Surrogate-model predictions

Formula	Theory	Work of separation (WoS) [J m-2]
hexagonal NiSb(0001) on cubic Ag(110)	ML-estimated r2SCAN+rVV10	2.2